{"compound": "Ba3Al gate electrode on Al2O3", "method": "ML-r2SCAN", "remark": "a learned potential made the glass", "unrelaxed work of separation [J m-2]": 2.3}